A fitted model's guesses for real and hypothetical materials.

Cr₂PdF₇ (C2/c, No. 15) was studied in ML-r2SCAN, where its d ln μ/d ln V of the magnetic moment μ equals 0.1.

Within ML-r2SCAN, Zr2Ni (P63/mmc) is found to have a d ln μ/d ln V of the magnetic moment μ of 3.8.

Within ML-r2SCAN, Mn₂CuSnGe (Pmma, No. 51) is found to have a d ln μ/d ln V of the magnetic moment μ of 1.1.

CaRu₂BiC (Cmcm, No. 63) was studied in ML-r2SCAN, where its d ln μ/d ln V of the magnetic moment μ equals 4.4.

Within ML-r2SCAN, Ti₃Ir (Pm-3n, No. 223) is found to have a d ln μ/d ln V of the magnetic moment μ of 1.3.

Nd₂Th₇Co₂₃Pt₂ (Fm-3m, No. 225) was studied in ML-r2SCAN (remark: 4f moments left out), where its d ln μ/d ln V of the magnetic moment μ equals 1.2.

Gd₃ZnAlS₇ (P6₃, No. 173) was studied in ML-r2SCAN, where its d ln μ/d ln V of the magnetic moment μ equals 0.0.

La2Eu8Mg2Zr2Cu (F-43m) was studied in ML-r2SCAN, where its d ln μ/d ln V of the magnetic moment μ equals 0.1.

Within ML-r2SCAN, CoNi2Zn (P4/mmm) is found to have a d ln μ/d ln V of the magnetic moment μ of 0.6.

Within ML-r²SCAN+U, Ba₂CrPdO₆ (R-3, No. 148) is found to have a d ln μ/d ln V of the magnetic moment μ of 0.7.

Within ML-r2SCAN, Ni6ZnRh (P4/mmm) is found to have a d ln μ/d ln V of the magnetic moment μ of 1.0.

FrMnF₃ (P6₃/mmc, No. 194) was studied in ML-r²SCAN+U, where its d ln μ/d ln V of the magnetic moment μ equals 0.0.